Rough figures, taken from calculations and perturbed at random

crystal, symmetry, case, theory, remark, result
wurtzite AlN, "P6_3mc, No. 186", pair made of a substitutional zinc impurity at the aluminum site and a substitutional beryllium impurity at the aluminum site, approximate HSE, -, binding energy (positive if they attract) (Be_Al(0) + Zn_Al(-1) → Be_Al–Zn_Al(-1)) -0.03 eV
fluorite-type CaF2, -, "migration of the beryllium interstitial, 2+ charge state", approximate r²SCAN, -, migration barrier (in all three dimensions) 0.63 eV
monoclinic HfO2, "P2_1/c, No. 14", pair made of a substitutional magnesium impurity at the hafnium site and a substitutional carbon impurity at the oxygen site, approximate HSE, -, binding energy (positive if they attract) (between neutral defects) 4.56 eV
wurtzite ZnO, P63mc, Cl on O's site next to Sn on Zn's site, approximate HSE, -, transition level above valence band (+3/+1) 2.11 eV
ZrHfO4, "Pc, No. 7", "pair made of a substitutional titanium impurity at the hafnium site and a substitutional aluminum impurity at the hafnium site, chemically ordered alloy", approximate HSE, Al_Hf–Ti_Hf can rearrange into a lower defect, binding energy (positive if they attract) (Fermi level at mid-gap) 0.34 eV
α-quartz SiO2, -, "migration of the nitrogen interstitial, 3- charge state", approximate r²SCAN, "r2SCAN's barrier changed by +0.39 eV from the smaller supercell to the larger, so it may not be converged in the cell's size; In r2SCAN another form that isn't compact lies up to 0.2 eV below the one that the barrier counts from; The lowest form's or the saddle's largest moves, in the smaller cell and then in HSE06, add up to over 0.8 Å, so HSE06's value is less sure", migration barrier (in all three dimensions) 1.92 eV
HfSiO4, "I4_1/amd, No. 141", pair made of a silicon antisite on the hafnium site and a silicon antisite on the hafnium site, approximate HSE, Si_Hf–Si_Hf(+4) may not be converged; the host may rearrange around Si_Hf(+2), binding energy (positive if they attract) (Si_Hf(+2) + Si_Hf(+2) → Si_Hf–Si_Hf(+4)) 1.3 eV
4H-SiC, P63mc, "vanadium (V, which isn't a vacancy) on Si's site next to interstitial C", approximate HSE, -, transition level above valence band (0/-1) 2.16 eV